formula, method, remark, result
interface of In0.25Ga0.75P with In0.25Ga0.75As (substrate: GaP(110)), ML-HSE06 with spin–orbit coupling, this method failed a lab check, valence band offset (In0.25Ga0.75P relative to In0.25Ga0.75As) -0.73 eV
amorphous Sb21P42S37 (at.%), ML-HSE, a learned potential made the glass, predicted energy gap excluding band tails 1.92 eV